Surrogate-model predictions

Pm-3m FeNi3(111) on F-43m BAs(110) | surrogate r²SCAN+rVV10 (remark: this method failed a lab check: work of separation) | work per unit area to separate the interface into two free surfaces 2.66 J/m^2
tetragonal Hf₅Te₄(110) grown on cubic TiRu(110) | surrogate r²SCAN+rVV10 | work per unit area to separate the interface into two free surfaces 2.35 J/m^2
cubic TiRu(100) grown on hexagonal K₃As(0001) | surrogate r²SCAN+rVV10 (remark: this method failed a lab check: work of separation) | work per unit area to separate the interface into two free surfaces 1.27 J/m^2
P63/mmc Ru(10-11) on C2/c Ta2O5(100) | surrogate r²SCAN+rVV10 (remark: this method failed a lab check: work of separation) | work per unit area to separate the interface into two free surfaces 1.62 J/m^2
cubic PbS(110) grown on cubic CaS(100) | surrogate r²SCAN+rVV10 | work per unit area to separate the interface into two free surfaces 0.55 J/m^2
cubic ZrN(100) grown on tetragonal ZnF₂(100) | surrogate r²SCAN+rVV10 (remark: this method failed a lab check: work of separation) | work per unit area to separate the interface into two free surfaces 1.88 J/m^2
cubic Pd₃Sn(100) grown on stannite Cu₂CdGeTe₄(001) | surrogate r²SCAN+rVV10 (remark: this method failed a lab check: work of separation) | work per unit area to separate the interface into two free surfaces 2.03 J/m^2
orthorhombic PdSi(111) grown on MoSi2-type TaNi₂(001) | surrogate r²SCAN+rVV10 | work per unit area to separate the interface into two free surfaces 4.04 J/m^2